According to ML-r2SCAN+rVV10, a-HfSiYBO<sub>x</sub>N<sub>y</sub> (Hf:Si:Y:B = 41:27:28:4, O:N = 85:15) (remark: a learned potential made the glass) has a formation energy of -3.21 eV/atom.
According to ML-r2SCAN+rVV10, Ni(001) on top of HfN(001) (rock salt structure) (remark: this method failed a lab check) has a work of separation of 3.73 J/m².
According to ML-r2SCAN, glassy In₂O₃/Al₂O₃-doped ZnO (15.1 mol% In₂O₃ and 5.4 mol% Al₂O₃) (remark: a learned potential made the glass) has a static dielectric constant of 13.1.
According to ML-HSE06, a-Ge<sub>67</sub>S<sub>33</sub> (remark: a learned potential made the glass) has an estimated gap without tail states of 1.66 eV.
At the ML-HSE06 with spin-orbit coupling where it matters, averaged at 300 K, over all directions level, K<sub>2</sub>Rb<sub>2</sub>SrTe<sub>4</sub> (#3) (carriers: both) shows a mean hole mass in HSE06 of 1.35 mₑ.
At the ML-HSE06 level, TlInUCl6 (P-31c) shows an estimated band gap of 2.74 eV.
According to ML-r2SCAN, crystalline HfTiN2 on amorphous ZrO2 (remark: a learned potential made the glass; this method failed a lab check) has an effective work function of 3.54 eV.
At the ML-r2SCAN+rVV10 level, HgCd<sub>2</sub>S<sub>3</sub> (#36) (temperature: 300) shows a mean lattice thermal conductivity with one isotope of each element at 300 K by the Boltzmann equation in r2SCAN of 1.15 W/(m K).
At the ML-r2SCAN level, Pt3Te4 on Si(001) shows an interface energy of 0.12 J/m².
According to ML-r2SCAN, a dilute Se solute in Sn (I41/amd) has a heat of solution from its element of -0.20 eV.
At the ML-r2SCAN level, amorphous Si62Al38 oxynitride with 40% N (remark: a learned potential made the glass) shows an estimated gap with tail states of 3.54 eV.
At the ML-r2SCAN level, CuZnGaSe3 (Cm) shows a bulk modulus of 68 GPa.